{"compound": "monoclinic LaTeO₄", "space_group": "Pm", "method": "ML-r2SCAN+U", "shear modulus G [GPa]": 46.0}
{"compound": "monoclinic Sr₅MnO₆", "space_group": "C2/m", "system": "at 300 K", "method": "ML-r2SCAN+U", "lattice thermal conductivity without isotope scattering [W/mK]": 2.09}
{"compound": "orthorhombic Ca₂PN₃", "space_group": "Cmc2₁", "method": "ML-HSE06 with spin-orbit coupling where it matters, over all directions", "CBM effective mass [m_0]": 0.76}
{"compound": "Ra2Lu4PoTeSe9", "space_group": "P21/m", "system": "(10-2) surface", "method": "ML-RPBE", "RPBE ΔE_ads(*H) [eV]": 0.54}
{"compound": "gamma-brass Pd₂Zn₁₁(310) surface", "method": "ML-r2SCAN meta-GGA", "adsorption energy E_ads of S at the r2SCAN level [eV]": -1.49}
{"compound": "melt-quenched amorphous aluminum titanium bismuth scandium oxide (Al₀.₃₇Ti₀.₂₇Bi₀.₂₂Sc₀.₁₄O₁.₆₃₅)", "method": "ML-r2SCAN with HSE06's shift", "remark": "a learned potential made the glass; this method failed a lab check", "estimated Tauc-plot optical bandgap [eV]": 4.00}
{"compound": "junction between BaZr₀.₇₅Ti₀.₂₅O₃ and Y₀.₅Bi₀.₅ScO₃, (001) orientation, at the in-plane lattice constant of NaNbO₃", "method": "an ML model of a dielectric-dependent hybrid + SOC", "remark": "this method failed a lab check", "conduction band offset Ec(Y₀.₅Bi₀.₅ScO₃) − Ec(BaZr₀.₇₅Ti₀.₂₅O₃) [eV]": 1.03}
{"compound": "tetragonal Na₂ZnSiS₄", "space_group": "I4̄", "method": "ML-r2SCAN and r2SCAN+rVV10", "high-frequency dielectric constant": 4.09}
{"compound": "amorphous Ta66Al26Hf8 oxide", "method": "ML-r2SCAN+rVV10", "remark": "a learned potential made the glass", "density (d) [g cm⁻³]": 6.88}
{"compound": "monoclinic K₂HgSnS₄", "space_group": "C2", "method": "ML-r2SCAN+rVV10", "estimated bandgap energy [eV]": 2.28}
{"compound": "tetragonal K₅AgO₂S", "space_group": "P4/mmm", "method": "ML-r2SCAN meta-GGA", "ion-clamped dielectric constant (r²SCAN)": 2.94}
{"compound": "monoclinic Ir₅Se₄", "space_group": "C2/m", "system": "single Se ↔ Ir site swap, charge: 0", "method": "ML-r2SCAN meta-GGA", "formation energy of a close antisite pair [eV]": 3.41}
{"compound": "Cr2TaTe6", "space_group": "P-1", "system": "(100) surface", "method": "ML-r2SCAN meta-GGA", "adsorption energy of CO calculated with the r²SCAN functional [eV]": -0.34}
{"compound": "monoclinic Cs₂HgSiTe₄", "space_group": "C2", "method": "ML-r2SCAN+rVV10", "bulk modulus B0 [GPa]": 13.8}
{"compound": "trigonal CuFeOsO₆", "space_group": "P312", "method": "ML-r2SCAN+U", "bare plasma frequency ωpl [eV]": 1.17}
{"compound": "amorphous Zr56W27Fe10Y7 oxide", "method": "ML-r2SCAN+rVV10", "remark": "a learned potential made the glass", "E [GPa]": 92}
{"compound": "a-SiO₂/a-HfO₂ interface with U–Po oxide interlayer (cation ratio 75:25)", "method": "ML-r2SCAN meta-GGA", "remark": "a learned potential made the glass; this method failed a lab check; the HfO2 is largely crystalline", "Vth shift [V]": -0.518}
{"compound": "Ga2GeB2O8", "space_group": "Pnma", "method": "ML-HSE06 hybrid DFT", "high-frequency dielectric constant": 3.20}
{"compound": "In0.0625Al0.9375N/Al0.375Ga0.625N on In0.1875Ga0.8125N(10−10)", "method": "ML-HSE06 + SOC", "remark": "this method failed a lab check", "conduction band offset Ec(Al₀.₃₇₅Ga₀.₆₂₅N) − Ec(In₀.₀₆₂₅Al₀.₉₃₇₅N) [eV]": -0.49}
{"compound": "amorphous Si78Ta18Bi4 oxide", "method": "ML-r2SCAN+rVV10", "remark": "a learned potential made the glass", "E [GPa]": 64}
{"compound": "amorphous Al37Ti32Ta19As12 oxide", "method": "ML-r2SCAN meta-GGA", "remark": "a learned potential made the glass", "ΔEf [eV atom⁻¹]": -2.87}
{"compound": "rhombohedral Sb (elemental antimony)", "space_group": "R3̄m", "system": "dilute Si impurity", "method": "ML-r2SCAN+rVV10", "solution energy E_sol (elemental solute reference) [eV]": 0.69}
{"compound": "orthorhombic Y₂Se₂S", "space_group": "Cmc2₁", "method": "ML-HSE06 hybrid DFT", "high-frequency dielectric constant": 6.49}
{"compound": "tetragonal Mg₅PtSi", "space_group": "P4/mmm", "method": "ML-r2SCAN meta-GGA", "shear modulus G [GPa]": 38.0}